Estimated by a model fitted to DFT

We ran surrogate DFT-HSE06 on Re on Hf's site next to interstitial Li in HfO2 [Pca21] (remark: shallow levels aren't counted) and found that its E(-/2-) - E_VBM is 4.9 eV.

When Cr on C's site next to Sn on Si's site in 4H-SiC [P63mc] is calculated with ML-estimated DFT-HSE06 (remark: shallow levels aren't counted), the E_CBM - E(2+/+) is 2.13 eV.

When the Zn_Al–Fe_Al pair in α-aluminum(III) oxide is calculated with surrogate DFT-HSE06 (remark: shallow levels aren't counted), the E_CBM - E(2-/3-) is 0.18 eV.

We ran ML-DFT-HSE06 on interstitial nickel (Ni_i) diffusion in zirconium(IV) oxide [P42/nmc, tetragonal] (tetragonal, charge state 0) and found that its migration barrier is 1.19 eV.

We ran ML-predicted DFT-r2SCAN on vacancy-assisted diffusion of substitutional zinc on silicon sites in elemental silicon [Fd-3m, cubic] (diamond-cubic, charge state 0) and found that its migration barrier is 1.33 eV.